Machine-learning estimates, not calculations

According to ML-r2SCAN, hafnium hopping between interstitial positions in zinc telluride (ZnTe) (charge state +4) has a migration barrier of 1.63 eV.
According to estimated HSE06, Ag on Hf's site next to interstitial H in monoclinic HfO2 (P21/c) has an E_bind (> 0 is attractive) for Ag_Hf′′ + Hᵢ• -> (Ag_Hf-Hᵢ)′ of 1.19 eV.
At the estimated HSE06 level, Cd on Ga's site next to Cl on N's site in wurtzite GaN (P63mc) shows an E_bind (> 0 is attractive) for neutral defects of 3.79 eV.
At the estimated r2SCAN level, manganese hopping between interstitial positions in germanium (Ge) (charge state +2) shows a migration barrier of 0.51 eV.
According to ML-HSE06, Re on Mo's site next to Re on Mo's site in 2H-MoS2 (P63/mmc) has an E_bind (> 0 is attractive) for Re_Mo× + Re_Mo• -> (Re_Mo-Re_Mo)• of 0.03 eV.
According to surrogate HSE06, the (Zr_Al–Cuᵢ) defect complex in alpha-alumina has an E_bind (> 0 is attractive) for neutral defects of 2.14 eV.
According to ML-predicted HSE06, the (Cᵢ–Cuᵢ) defect complex in rutile tin dioxide has an E_bind (> 0 is attractive) for neutral defects of 1.24 eV.
According to ML-r2SCAN, barium hopping between interstitial positions in titanium dioxide (TiO₂) (I4₁/amd) (anatase, charge state +2) has a migration barrier of 1.03 eV.
At the estimated HSE06 level, Fe migration by the interstitial mechanism in Sc2O3 (Ia-3) (bixbyite, charge +2) shows a migration barrier of 1.52 eV.
At the ML-HSE06 level, the (S_O–V_O) defect complex in bixbyite indium oxide (Ia3̄) (remark: shallow levels aren't counted) shows a (4+/2+) defect level above the top of the valence band of 0.95 eV.
According to ML-estimated HSE06, the (As_In–As_In) defect complex in indium phosphide (InP) (remark: shallow levels aren't counted) has a (+/0) defect level above the top of the valence band of 0.91 eV.
At the surrogate HSE06 level, molybdenum hopping between interstitial positions in germanium dioxide (GeO₂) (P3₁21) (α-quartz, charge state +2) shows a migration barrier of 0.99 eV.
According to estimated r2SCAN, diffusion of silicon-site cobalt via silicon vacancies in silicon carbide (SiC) (P6₃mc) (4H, charge state +1) has a migration barrier of 5.19 eV.
At the ML-HSE06 level, the (In_Zr–Mg_Zr) defect complex in monoclinic zirconia (P2₁/c) shows an E_bind (> 0 is attractive) for neutral defects of 0.89 eV.
At the ML-HSE06 level, the (C_O–Sc_Be) defect complex in wurtzite beryllium oxide shows an E_bind (> 0 is attractive) for C_O•• + Sc_Be• -> (C_O-Sc_Be)••• of -0.26 eV.
At the surrogate HSE06 level, Nb on Si's site next to interstitial O in β-Si3N4 (P63/m) (remark: shallow levels aren't counted) shows a (+/−) defect level above the top of the valence band of 1.6 eV.
At the ML-estimated HSE06 level, the (Mn_Sn–Nb_Sn) defect complex in alpha-tin monoxide shows an E_bind (> 0 is attractive) for Mn_Sn′ + Nb_Sn• -> (Mn_Sn-Nb_Sn)× of 0.4 eV.
According to estimated HSE06, the (La_W–Ti_W) defect complex in tungstenite (tungsten disulfide) (P6₃/mmc) has an E_bind (> 0 is attractive) for La_W× + Ti_W′ -> (La_W-Ti_W)′ of 0.89 eV.
At the ML-HSE06 level, silver hopping between interstitial positions in carbon (C) (Fd3̄m) (diamond-cubic, charge state +1) shows a migration barrier of 3.97 eV.
According to surrogate HSE06, the (Zr_La–Nᵢ) defect complex in hexagonal lanthanum oxide (remark: shallow levels aren't counted) has a (3+/2+) defect level above the top of the valence band of 1.84 eV.
At the ML-HSE06 level, Ag on Si's site next to Te on Si's site in diamond cubic Si (Fd-3m) (remark: shallow levels aren't counted) shows a (0/−) defect level above the top of the valence band of 0.91 eV.
At the ML-predicted r2SCAN level, Ru migration by the interstitial mechanism in BAs (F-43m) (zinc-blende, charge +1) shows a migration barrier of 1.51 eV.
According to ML-estimated HSE06, the (Fe_Si–Hᵢ) defect complex in alpha-quartz silica (P3₂21) has an E_bind (> 0 is attractive) for Fe_Si′ + Hᵢ′ -> (Fe_Si-Hᵢ)′′ of -0.78 eV.
At the ML-predicted HSE06 level, the (Sn_Zn–Te_O) defect complex in zinc oxide (ZnO) shows an E_bind (> 0 is attractive) for Sn_Zn•• + Te_O× -> (Sn_Zn-Te_O)•• of 0.09 eV.